Surrogate-model predictions

## I4/mcm W2B(101) on I4/mmm In(001)
ML-predicted r²SCAN+rVV10 results
separation work: 2.79 J m⁻²

## Pnma CaTiO3(001) on Pbcn Rh2O3(001)
ML-predicted r²SCAN+rVV10 results
separation work: 2.73 J m⁻²

## P2/c InTaO₄(010) with an Immm Nb₃B₄(001) overlayer
ML-predicted r²SCAN+rVV10 results
remark: this method failed a lab check: work of separation
separation work: 3.04 J m⁻²

## Fm3̄m HfO₂(110) with a Pnnm Zr₂Se(100) overlayer
ML-predicted r²SCAN+rVV10 results
remark: this method failed a lab check: work of separation
separation work: 1.52 J m⁻²